LaAgAuAl<sub>2</sub> in I-4m2, No. 119; ML-r²SCAN; mean imaginary part of the interband dielectric function from 800 to 2500 nm 28.5
NiAgSe<sub>2</sub> in P-3m1, No. 164; ML-r²SCAN; volume-normalized absorption cross section of a small nanosphere in water (700–1350 nm) 5.87 μm²/μm³